# Output of a DFT surrogate (not simulated directly)

crystal; symmetry; system; method; remark; (0/1-) level relative to the valence band maximum [eV]
Zn3Mg2SeS4; I-4m2, no. 119; arsenic incorporated on the sulfur sublattice; ML-r2SCAN with HSE06 band edges; further charges may be stable; 1.5
ErKO2; R-3m, no. 166; platinum incorporated on the oxygen sublattice; ML-r2SCAN with HSE06 band edges; "further charges may be stable; 4f levels left out"; 3.6
SrGaAsTe; Cmc21; As vacancy; ML-r2SCAN with HSE06 band edges; further charges may be stable; 0.7
Ag2ScAlS4; I-4; Ag vacancy; ML-r2SCAN with HSE06 band edges; further charges may be stable; 0.4
ZnBeGe2As4; I-4, no. 82; lithium incorporated on the beryllium sublattice; ML-HSE; further charges may be stable; 0.0
Ag3Ta2Li3O8; Pm, no. 6; lithium antisite on the tantalum site; ML-DD-RSH-CAM; further charges may be stable; 1.2
HgNa2O2; I4/mmm, no. 139; nitrogen incorporated on the oxygen sublattice; ML-r2SCAN with HSE06 band edges; further charges may be stable; 2.5
TeO2; P212121, no. 19; antimony incorporated on the tellurium sublattice; ML-HSE; further charges may be stable; 1.1
AlTlGeS3; P21/m, no. 11; platinum incorporated on the sulfur sublattice; ML-r2SCAN with HSE06 band edges; further charges may be stable; 0.4
Cu2BaGeS4; P3121, no. 152; antimony incorporated on the germanium sublattice; ML-HSE; further charges may be stable; 1.5
Sm2P4O13; C2/c; C on O's site; ML-r2SCAN with HSE06 band edges; "further charges may be stable; 4f levels left out"; 3.7
Bi3TeS6; P-1; Te vacancy; ML-HSE; further charges may be stable; 0.6
NaBa2MnN4; P21/m; Mo on Mn's site; ML-r2SCAN with HSE06 band edges; further charges may be stable; 1.9
ScAsO4; I41/amd; C on O's site; ML-HSE; further charges may be stable; 3.9
Ga4ZnCa2P5; R-3m, no. 166; carbon incorporated on the phosphorus sublattice; ML-DD-RSH-CAM; further charges may be stable; 0.0
CoAs2; P21/c; Si on As's site; ML-r2SCAN with HSE06 band edges; further charges may be stable; 0.0
Sr2B4Se13; P21/c; B vacancy; ML-r2SCAN with HSE06 band edges; further charges may be stable; 0.9
Zn11Ta4Zr2O25; P4322, no. 95; carbon incorporated on the oxygen sublattice; ML-r2SCAN with HSE06 band edges; further charges may be stable; 2.4
Cu2La2O5; P42/m, no. 84; oxygen self-interstitial; ML-DD-RSH-CAM; further charges may be stable; 2.3
CdP2; Pna21, no. 33; carbon incorporated on the phosphorus sublattice; ML-DD-RSH-CAM; further charges may be stable; 0.6
TiCa2O4; Pnma, no. 62; gallium incorporated on the titanium sublattice; ML-r2SCAN with HSE06 band edges; further charges may be stable; 1.9
SnBeAg2S4; I-4, no. 82; arsenic incorporated on the sulfur sublattice; ML-HSE; further charges may be stable; 1.3
Bi2O3; R-3m, no. 166; antimony incorporated on the oxygen sublattice; ML-r2SCAN+rVV10 with HSE06 band edges; further charges may be stable; 1.4
NbGa3Se3; Pnma, no. 62; niobium antisite on the gallium site; ML-HSE; further charges may be stable; 0.7